Machine-learning estimates, not calculations

| Formula | Theory | Remark | Work of separation W$_{sep}$ [J/m^2] |
|---|---|---|---|
| SrTl(111)/strontium zinc oxide (001) interface | estimated r2SCAN+rVV10 | this method failed a lab check: work of separation | 1.44 |